Machine-learning estimates, not calculations

At the ML-predicted r2SCAN+rVV10 level, Ta6S(10-1) on rhombohedral LaAlO3(10-14) (remark: this method failed a lab check: work of separation) shows a W_sep of 1.97 J/m².

According to ML-predicted r2SCAN+rVV10, ThTe(100) on SrCaSi(001) (remark: this method failed a lab check: work of separation) has a W_sep of 1.47 J/m².

According to ML-predicted r2SCAN+rVV10, As2Te3(001) on NaTmS2(10-14) has a W_sep of 0.38 J/m².

According to ML-predicted r2SCAN+rVV10, NdZn(111) on PrB6(111) has a W_sep of 2.26 J/m².

At the ML-predicted r2SCAN+rVV10 level, Ti5Si4(001) on Ta4N5(001) shows a W_sep of 3.03 J/m².

According to ML-predicted r2SCAN+rVV10, Mo3Al2C(100) on YB2(10-11) has a W_sep of 4.14 J/m².

At the ML-predicted r2SCAN+rVV10 level, a Nb(110)/Ti-terminated Ti5Si3(10−11) stack (remark: this method has passed no lab check, and failed one on pairs that react) shows a W_sep of 4 J/m².

According to ML-predicted r2SCAN+rVV10, CuAl(001) on Mg3NF3(100) (remark: this method failed a lab check: work of separation) has a W_sep of 1.34 J/m².

At the ML-predicted r2SCAN+rVV10 level, α-W(111) on BiOF(001) (remark: this method failed a lab check: work of separation) shows a W_sep of 1.33 J/m².

According to ML-predicted r2SCAN+rVV10, SrNb4O6(001) on AcH2(111) has a W_sep of 1.28 J/m².

At the ML-predicted r2SCAN+rVV10 level, an Al(001)/LaPO4(001) stack (remark: this method failed a lab check: a work of adhesion's change between two substrates) shows a W_sep of 0.68 J/m².

According to ML-predicted r2SCAN+rVV10, Ti6O(0001) on SrCuAs(0001) (remark: this method failed a lab check: work of separation) has a W_sep of 1.03 J/m².